# Estimates from a network trained on simulations for known or invented materials

With ML-r²SCAN, we obtain for Sc-doped Ru at 900 K a GB segregation free energy of -0.53 eV.

With ML-r²SCAN, we obtain for monoclinic UCo$_{4}$B (space group P2$_{1}$/m, no. 11) an average linear thermal expansivity at T = 300 K of 11.0 ppm/K.

With ML-r²SCAN, we obtain for the (10-1) surface of Mn4CoRu (space group P2/m) a work function Φ of 4.05 eV.

Calculations on SrCu2O3 (space group Cmmm) with ML-r²SCAN yield an average linear thermal expansivity at T = 300 K of 11.6 ppm/K.

With ML-r2SCAN and HSE06, we obtain for monoclinic Pb$_{2}$Ni(BO$_{3}$)$_{2}$ (space group P2$_{1}$/c, no. 14) a static k value of 16.8.

Calculations on tetragonal ZnSi$_{2}$ (space group I4$_{1}$22, no. 98) with ML-HSE06 yield a high-frequency relative permittivity of 18.7.

Calculations on Al4Zn3B2Se3S9 (space group P21/c) with ML-r²SCAN yield an estimated band-gap energy of 2.93 eV.

Calculations on amorphous hafnium lutetium oxynitride (Hf$_{0.85}$Lu$_{0.15}$O$_{1.703}$N$_{0.148}$) with ML-r2SCAN with HSE06's shift (remark: a learned potential made the glass; this method failed a lab check) yield an estimated Tauc gap of 4.46 eV.

With ML-r²SCAN, we obtain for IrTe2 on ZnTe(001) a γ$_{int}$ of 0.80 J m⁻².

Calculations on the Y(10$\bar{1}$0)/monolayer GaTe contact with ML-r2SCAN+rVV10 yield an energy per unit area to separate the interface into unrelaxed slabs of 4.48 J m⁻².

Calculations on cubic Ac$_{3}$In$_{5}$O$_{12}$ (space group Ia$\bar{3}$d, no. 230) with ML-r2SCANh (remark: without LO-TO splitting) yield a highest phonon wavenumber at q = 0 (without LO–TO splitting) of 641 cm⁻¹.

Calculations on I4/mmm Pt2Si(101) on P2/c GdTaO4(001), fit 3 with ML-r2SCAN+rVV10 with HSE06 band edges (remark: this method failed a lab check; 4f levels left out) yield an electron barrier height of 1.53 eV.

With ML-r2SCAN with HSE06 band edges, we obtain for a carbon atom occupying a nitrogen lattice site (C$_{\mathrm{N}}$) in tetragonal BaHfN$_{2}$ (space group P4/nmm, no. 129) (remark: further charges may be stable) a donor level (+/0) above E$_{v}$ of 0.41 eV.

Calculations on the (011) monoclinic Y$_{5}$Al$_{4}$ surface (space group P2$_{1}$/c, no. 14) with ML-r²SCAN yield a surface energy of 1.19 J m⁻².

Calculations on amorphous Sn79Ga12Ni9 oxide with ML-r2SCAN with HSE06's shift (remark: a learned potential made the glass; this method failed a lab check) yield an estimated Tauc gap of 2.26 eV.

Calculations on orthorhombic TiSi(001) on a tetragonal SnO$_{2}$(100) substrate with ML-r2SCAN+rVV10 with HSE06 band edges (remark: this method failed a lab check) yield an electron barrier height of -0.48 eV.

Calculations on Cmcm ScSi(010) on Pcca BiGaO3(001) with ML-r2SCAN+rVV10 (remark: this method failed a lab check) yield a W$_{sep}$ of 1.70 J m⁻².

Calculations on tetragonal Pt$_{3}$Ge(112) on a 1:2 ordered perovskite Ba$_{3}$MgNb$_{2}$O$_{9}$(0001) substrate with ML-r2SCAN+rVV10 with HSE06 band edges (remark: this method failed a lab check) yield an electron barrier height of 1.39 eV.

Calculations on the InGaAs (93.75% In)–InP heterointerface, (110) orientation, at the in-plane lattice constant of GaSb with ML-HSE06 with spin–orbit coupling (remark: this method failed a lab check) yield a valence band offset (first layer relative to the second layer) of 0.28 eV.

With ML-r²SCAN, we obtain for tetragonal La$_{4}$Sn$_{2}$Sb (space group I$\bar{4}$2d, no. 122) a plasma frequency ω$_{p}$ of 1.41 eV.

With ML-r²SCAN, we obtain for amorphous SiO2/HfO2 with an oxide layer of 75% V and 25% Eu (remark: a learned potential made the glass; this method failed a lab check; the HfO2 is largely crystalline) a threshold voltage shift ΔV$_{th}$ of -0.255 V.

Calculations on a dilute solid solution of cobalt in fcc Pt with ML-r²SCAN yield a solution energy relative to the elemental solute of -0.65 eV.

Calculations on the (110) tetragonal NbMoGeSi$_{3}$ surface (space group P4mm, no. 99) with ML-r²SCAN yield a work function Φ of 4.07 eV.

Calculations on the InAlAs (62.5% In)–Hg$_{0.25}$Zn$_{0.1875}$Mg$_{0.5625}$Se heterointerface, (110) orientation, at the in-plane lattice constant of In$_{0.9375}$Ga$_{0.0625}$P with ML-HSE06 with spin–orbit coupling (remark: this method failed a lab check) yield a conduction band offset (second layer relative to the first layer) of -0.14 eV.

Calculations on amorphous Si60Ti40 oxynitride with 20% N with ML-r²SCAN (remark: a learned potential made the glass) yield an energy of formation of -2.52 eV atom⁻¹.

With ML-r2SCAN+rVV10, we obtain for amorphous silicon-hydrogen (65 at.% Si and 35 at.% H, density 1.901 g/cm³) (remark: a learned potential made the glass) a Young's modulus of 61 GPa.

With ML-r2SCAN with HSE06 band edges, we obtain for a silicon atom occupying a boron lattice site (Si$_{\mathrm{B}}$) in tetragonal Sr$_{3}$BN$_{3}$ (space group P4/mmm, no. 123) (remark: further charges may be stable) an acceptor level (0/−) above E$_{v}$ of 0.40 eV.

Calculations on Na4Au2AsP (space group Amm2) (at 300 K) with ML-r²SCAN yield a κ$_{L}$ (isotopically pure) of 1.11 W m-1 K-1.

Calculations on a dilute W solute in Ni (space group Fm-3m) with ML-r²SCAN yield a solution energy relative to the elemental solute of -0.06 eV.

With ML-r2SCAN+rVV10, we obtain for C20H20TaF6O4S12 (space group P-1) a plasma frequency ω$_{p}$ of 0.63 eV.

With ML-r2SCAN+rVV10, we obtain for rhombohedral MgCd$_{3}$As$_{2}$I$_{2}$ (space group R$\bar{3}$, no. 148) an estimated band-gap energy of 1.41 eV.

With ML-r²SCAN, we obtain for orthorhombic InCo$_{4}$CuSn (space group Pnma, no. 62) a plasma frequency ω$_{p}$ of 3.94 eV.